Properties predicted by machine learning:

When the (10-12) surface of hexagonal intermetallic Co5Os3 (P63/mcm) is calculated with ML-BEEF-vdW, on RPBE's structures, the BEEF-vdW-computed energy of adsorption for CO is -1.94 eV.

When the (11-20) surface of hexagonal intermetallic Cu2HfAl (P63/mmc) is calculated with ML-RPBE, the OH adsorption energy (RPBE) is -1.68 eV.

We ran ML-r2SCAN meta-GGA on the (100) surface of tetragonal intermetallic MgTi5In9Ru3 (I4) and found that its ΔE_ads(H2O) at the r²SCAN level is -0.77 eV.

We ran ML-r2SCAN meta-GGA on the (10-11) surface of hexagonal terbium lead nitride Tb2PbN (P63/mmc) and found that its Ead of N using r²SCAN is -1.22 eV.

When the (010) surface of monoclinic Co21Zr8B8O3 (Cm) is calculated with ML-r2SCAN meta-GGA, the Ead of H using r²SCAN is -1.12 eV.

When the (101) surface of tetragonal Na2GeBr4Cl2 (I4/mmm) is calculated with an ML model of the study of adsorption in HSE06+D4 (starting from r2SCAN+rVV10's structures), the ΔE_ads(CO) at the HSE06-D4 level is -0.18 eV.

When the (110) surface of tetragonal iridium molybdenum oxide IrMoO4 (P-421m) is calculated with ML-RPBE, the H2O adsorption energy (RPBE) is -1.10 eV.

When the (011) surface of orthorhombic intermetallic Zn2ZrSn (P21212) is calculated with ML-r2SCAN meta-GGA, the Ead of Cl using r²SCAN is -1.99 eV.

We ran ML-RPBE on the (110) surface of tetragonal calcium aluminum zinc germanide CaAl3ZnGe6 (P4/mmm) and found that its CH3 adsorption energy (RPBE) is 0.49 eV.

When the (100) surface of CuCr4Se8 (F-43m) is calculated with an ML model of the study of adsorption in HSE06+D4 (starting from r2SCAN's structures), the HSE06-D4 Ead of Cl is -0.10 eV.

When the (20-3) surface of monoclinic cobalt tantalum oxide CoTaO4 (C2/m) is calculated with ML-BEEF-vdW, on RPBE's structures, the BEEF-vdW hydrogen adsorption energy E_ads is -1.09 eV.

When the (10-12) surface of Zr2Cu3Zn (P63/mmc) is calculated with ML-RPBE, the RPBE ΔE_ads(*O) is -2.18 eV.

When the (20-21) surface of hexagonal manganese aluminum boride Mn7Al6B28 (P6/m) is calculated with ML-r2SCAN meta-GGA, the Ead of C using r²SCAN is 2.06 eV.

We ran ML-RPBE on the (10-11) surface of rhombohedral intermetallic Ba2Y17 (R-3m) and found that its RPBE ΔE_ads(*O) is -3.45 eV.

When the (001) surface of tetragonal intermetallic MoRh2Au (P4/mmm) is calculated with ML-RPBE, the CO adsorption energy (RPBE) is -1.00 eV.

When the (130) surface of triclinic manganese cobalt silicide MnCo10Si9 (P1) is calculated with ML-RPBE, the RPBE ΔE_ads(*H) is -0.41 eV.

We ran ML-RPBE on the (001) surface of orthorhombic titanium germanide Ti3Ge (Cmcm) and found that its RPBE ΔE_ads(*O) is -3.31 eV.

When the (100) surface of orthorhombic lanthanum sulfide La2S3 (Pnma) is calculated with ML-r2SCAN meta-GGA, the Ead of O using r²SCAN is 1.00 eV.

We ran ML-r2SCAN meta-GGA on the (110) surface of tetragonal scandium titanium nitride ScTiN2 (P4/mmm) and found that its Ead of O using r²SCAN is -0.26 eV.

We ran ML-RPBE on the (30-31) surface of hexagonal intermetallic CaPdPb (P-62m) and found that its CH3 adsorption energy (RPBE) is 0.92 eV.

When the (111) surface of Cu6Ga5 (Cmmm) is calculated with ML-RPBE, the RPBE ΔE_ads(*H) is 0.05 eV.

When the (110) surface of HfCoSi (C2/m) is calculated with an ML model of the study of adsorption in HSE06+D4 (starting from r2SCAN's structures), the HSE06-D4 Ead of H is -1.16 eV.

We ran an ML model of the study of adsorption in HSE06 (starting from r2SCAN's structures) on the (001) surface of triclinic Ga2SiS5 (P1) and found that its hybrid-DFT (HSE06) adsorption energy for *H is 0.72 eV.

We ran ML-r2SCAN meta-GGA on the (110) surface of Y4InN5 (I4/m) and found that its Ead of O using r²SCAN is 0.42 eV.